1. Ga(010) on ZrSiO4(100) (zircon structure): ML-r²SCAN+rVV10 with HSE06 band edges E<sub>c</sub> − E<sub>F</sub> at the interface 1.9 eV
2. Cu3Au(111) on ZnF2(110) (rutile structure): ML-r²SCAN+rVV10 with HSE06 band edges E<sub>c</sub> − E<sub>F</sub> at the interface 1.4 eV
3. Sr(111) on top of AlN(11−20): ML-r²SCAN+rVV10 with HSE06 band edges E<sub>c</sub> − E<sub>F</sub> at the interface 2.3 eV
4. Na(110) on ZrO2(210) (polar orthorhombic hafnia structure): ML-r²SCAN+rVV10 with HSE06 band edges E<sub>c</sub> − E<sub>F</sub> at the interface 0.8 eV
5. CuAu(101) on top of GaN(11−20): ML-r²SCAN+rVV10 with HSE06 band edges E<sub>c</sub> − E<sub>F</sub> at the interface 1.5 eV
6. Ag(001) on top of quartz-type GeO<sub>2</sub>(0001): ML-r²SCAN+rVV10 with HSE06 band edges E<sub>c</sub> − E<sub>F</sub> at the interface 0.2 eV
7. Pb(111) on BaWO4(101) (scheelite structure): ML-r²SCAN+rVV10 with HSE06 band edges E<sub>c</sub> − E<sub>F</sub> at the interface 2.7 eV
8. Li(110) on top of ThO<sub>2</sub>(111): ML-r²SCAN+rVV10 with HSE06 band edges E<sub>c</sub> − E<sub>F</sub> at the interface 1.2 eV
9. CuZn(110) on top of rutile-type GeO<sub>2</sub>(110): ML-r²SCAN+rVV10 with HSE06 band edges E<sub>c</sub> − E<sub>F</sub> at the interface 0.6 eV
10. Ni(001) on top of LaOBr(001): ML-r²SCAN+rVV10 with HSE06 band edges E<sub>c</sub> − E<sub>F</sub> at the interface 1.4 eV
11. Sb(0001) on top of Hf-ended SrHfO<sub>3</sub>(010): ML-r²SCAN+rVV10 with HSE06 band edges E<sub>c</sub> − E<sub>F</sub> at the interface 3.4 eV
12. Pb(001) on ZnO(11−20) (wurtzite structure): ML-r²SCAN+rVV10 with HSE06 band edges E<sub>c</sub> − E<sub>F</sub> at the interface -0.1 eV